The following values are all machine-learning estimates of the named functional's results, rather than calculations or measurements. Some random noise has been added.

The interstitial trapping energy (energy before capture minus energy after, neutral charge states throughout) that estimated HSE06 assigns to Ge containing an interstitial S atom attached to the vacancy-centred Sn3V cluster is 2.9 eV.
Question: For an extra Pt atom between lattice sites sitting between the a-Al₀.₈Y₀.₂O₁.₅ film and the Ge(001) surface (remark: an idealized interface; a learned potential made the glass), what is the segregation energy (final minus initial energy as the dopant leaves the semiconductor interior for the best interface site) in estimated r2SCAN? Answer: -1.00 eV.
In this work, the work of separation after relaxation for a layer of Ir(001) on a substrate of Na₂O(111) with 5.8 atoms/nm² of Al sandwiched between them (remark: not checked against measurements) at the estimated r2SCAN level is 2.2 J m-2.
Question: For Ca on Y's site next to interstitial Cu in cubic Y2O3 (Ia-3), what is the E<sub>bind</sub> for neutral defects (positive if bound) in estimated HSE06? Answer: about 4.9 eV.
The value we adopt for the estimated HSE06 trap binding energy (last interstitial only, all species neutral, positive if trapped) of a vacancy with two P on neighbouring lattice sites in α-Ge with the Li interstitial attached is 2.4 eV.
Turning to interstitial F next to interstitial S in zinc-blende SiGe (F-43m, an ordered alloy), the estimated HSE06 pair binding energy for neutral pair from neutral constituents (positive = bound) amounts to about 1.2 eV.
